# Machine-learning estimates for materials that may not exist (not calculations)

When TiAl2 deposited on Si(001), with S segregated at the interface is calculated with ML-r2SCAN with HSE06 band edges (remark: this method failed a lab check), the electron barrier is 0.29 eV.
When V3Si deposited on H-terminated diamond(111) is calculated with ML-r2SCAN, the interface energy is 1.40 J/m².
When B24 Li6 Mg1 Ta8 [P3m1] is calculated with ML-r2SCAN, the formation energy is -0.65 eV per atom.
We ran ML-r2SCAN+rVV10 with HSE06 band edges on 1L-GaS contacted by Ti(10-11) (remark: this method failed a lab check) and found that its electron barrier is 1.70 eV.
We ran ML-r2SCAN+rVV10 on Ce2 S7 Si2 [R3] and found that its mean electron effective mass is 35 electron masses.
When a GeS(001)/CdP2(100) stack, fit 2 is calculated with ML-r2SCAN+rVV10 with HSE06 band edges, the valence offset (film less substrate) is 0.05 eV.
We ran ML-r2SCAN on Gd1 O8 Os1 Pa1 Sn2 [P-1] and found that its formation energy is -2.41 eV per atom.
We ran ML-r2SCAN+rVV10 on cubic ZrO2(111) covered by InSb(100) (remark: this method failed a lab check) and found that its work of separation is 0.41 J/m².
When monoclinic strontium cobalt tungstate (for T = 300 K) is calculated with ML-r2SCAN+U, the isotopically pure lattice thermal conductivity is 3.20 W/(m K).
We ran ML-r2SCAN+rVV10 on a learned potential's paths on V_Ba migration in BaSe (barium selenide) [Fm-3m] (ion charge: 2, path: the easiest) and found that its migration barrier is 1.78 eV.
When the (1 0 0) surface of Ca2 In1 N1 Sb1 [P4/mmm] is calculated with ML-r2SCAN, the surface energy is 0.60 J/m².
When the (1 1 1) surface of Ge4 Hf1 N3 [P2/c] is calculated with ML-r2SCAN, the work function is 4.35 eV.
When Zn0.6875Cd0.3125Se/Al0.625Ga0.375As on GaAs(001) is calculated with ML-HSE06+SOC (remark: this method failed a lab check), the electron barrier from the first layer into the second is 0.61 eV.
When Hf4 O24 P6 Sr1 [R-3] is calculated with ML-r2SCAN (remark: without LO-TO splitting), the highest zone-center phonon frequency is 1233 cm⁻¹.
We ran ML-r2SCAN+rVV10 on Bi6 Ca27 Cs6 Ga2 Te24 [Cmc21] and found that its predicted band gap is 1.03 eV.
We ran ML-r2SCAN+U on Mg2Mn3Cd5P2O16 [C2/m] and found that its predicted band gap is 1.07 eV.
When Cu1 Er1 O8 W2 [P2/c] is calculated with ML-r2SCAN, the shear modulus is 38.3 GPa.
We ran ML-r2SCAN, from the Fermi surface on Co2 Cr1 V1 [Fm-3m] and found that its mean plasma frequency is 3.36 eV.
When Ga1 K3 S3 [C2/m] is calculated with ML-r2SCANh, the static dielectric constant is 7.6.
We ran ML-r2SCAN on Hf6 In3 Li1 Zn12 Zr2 [R-3m] and found that its formation energy is -0.28 eV per atom.
We ran ML-r2SCAN on Al2 Co4 O9 [P321] (temperature: 300) and found that its mean lattice thermal conductivity with one isotope of each element at 300 K by the Boltzmann equation in r2SCAN is 36 W/(m K).
When Al1 Ga1 La1 N3 [P-1] is calculated with ML-r2SCAN, the shear modulus is 74 GPa.
We ran ML-HSE06+SOC on the junction between GeSn (Sn content 12.5%) and Sn on a (001) Si0.25Ge0.75 substrate (remark: this method failed a lab check) and found that its electron barrier from the first layer into the second is 0.04 eV.
When interstitial H in SiAs4Se8 [F-43m] (in the growth that favours it most) is calculated with ML-r2SCAN+rVV10 with HSE06 band edges (remark: further charges may be stable), the formation energy with Fermi level in mid gap is 1.18 eV.
We ran ML-r2SCAN+rVV10 with HSE06 band edges on the Cu3Au(111)–MgF2(101) interface and found that its electron barrier is 3.47 eV.
We ran ML-HSE06 on C2 Cs1 Cu1 [P42/mmc] and found that its predicted band gap is 3.01 eV.
We ran ML-r2SCAN on In2Tm3O6N [P63mc] (temperature: 300) and found that its mean lattice thermal conductivity with one isotope of each element at 300 K by the Boltzmann equation in r2SCAN is 11.0 W/(m K).
We ran ML-r2SCAN on a-Ti-Y-Si-O (cation ratio Ti:Y:Si = 77:14:9) (remark: a learned potential made the glass) and found that its static dielectric constant is 25.0.
When Cs8CaAm2NbF26 [P-1] is calculated with ML-r2SCAN, the electronic permittivity by r2SCAN is 2.41.
When the (1 0 0) surface of Al2 Rh2 Sr1 [P4/nmm] is calculated with ML-r2SCAN+rVV10, the surface energy is 1.46 J/m².
When the (1 1 0) surface of Ca1 Fe4 Mg1 [F-43m] is calculated with ML-r2SCAN, the adsorption energy of N by r2SCAN is -1.78 eV.
When Sc2Se2S [Immm] is calculated with ML-r2SCAN, the mean electron effective mass is 0.50 electron masses.